Approximate values from a learned model (not calculations)

Within ML-r²SCAN, tetragonal Mg-Cu compound Mg$_{3}$Cu$_{5}$ (104) [P4/mmm] is found to have a surface formation energy of 1.16 J m-2.

A (11$\bar{2}$3)-oriented surface of rhombohedral barium yttrium sulfide (BaYS$_{2}$) [R3m] was studied in ML-r2SCAN+rVV10, where its surface formation energy equals 0.76 J m-2.